Estimates, from a fitted model

# ML-estimated band gap [eV]; ML-estimated room-temperature thermal conductivity [W/m·K]; ML-estimated bulk modulus [GPa]
RuSe$_{0.04}$S$_{1.88}$: 1.37 16.5 189
Cu$_2$ZnSn$_{0.69}$Ge$_{0.31}$S$_4$ (space group I$\bar{4}$, #82): 1.63 3.51 74
Ga$_3$KTe$_5$: 1.43 1.10 18.7
Ag$_{1.94}$Li$_{0.06}$O: 1.64 1.67 75
K$_2$LiIn$_{0.6}$Ga$_{0.4}$P$_2$: 1.73 1.73 31.4
CuScSe$_2$: 1.29 2.16 64
Al$_{0.97}$In$_{0.03}$P: 2.49 31.5 88
ZnSiSb2: 1.18 12.8 59
Sr2ZnCu2(CrO)2: 0.89 2.20 80
AgBiO2: 2.15 1.75 63
AgAl$_{0.98}$Ga$_{0.02}$Te$_2$: 2.19 1.15 44.4
SiPbS3: 2.63 0.93 31.1
CsLi$_{0.1}$W$_{1.9}$O$_6$: 3.31 1.94 80
SiP$_2$O$_{16}$Ru$_6$Cl$_2$ (space group P$\bar{1}$, #2): 1.30 3.34 93
K$_2$Tb$_2$Sb$_2$Se$_9$: 1.39 0.79 27.8
Rb$_5$Na$_2$Al$_2$Cl$_{13}$: 6.97 0.70 20.8